Estimates for ideal, clean interfaces

Nb₃Au(100)/YIr₂(110) interface by ML-estimated r2SCAN+rVV10 → work of separation 4.8 J/m²
Ca₃VN₃(010)/CaMg₂Bi₂(101̄1) interface by ML-estimated r2SCAN+rVV10 → work of separation 0.9 J/m²
Be(0001)/BP(100) interface by ML-estimated r2SCAN+rVV10 (remark: this method failed a lab check: work of separation) → work of separation 2.8 J/m²
PrHg(110)/RbHoO₂(101̄4) interface by ML-estimated r2SCAN+rVV10 (remark: this method failed a lab check: work of separation) → work of separation 1.1 J/m²
V₃B₄(001)/RuO₂(110) interface by ML-estimated r2SCAN+rVV10 → work of separation 5.2 J/m²
Pm-3m YMg(110) on F-43m SiC(110) by ML-estimated r2SCAN+rVV10 (remark: this method failed a lab check: work of separation) → work of separation 3.2 J/m²
P42/mnm TaO2(100) on Fm-3m LiI(100) by ML-estimated r2SCAN+rVV10 (remark: this method failed a lab check: work of separation) → work of separation 0.3 J/m²
Cr₃C₂(001)/AlGaAs₂(112) [zincblende (110)] interface by ML-estimated r2SCAN+rVV10 (remark: this method failed a lab check: work of separation) → work of separation 2.8 J/m²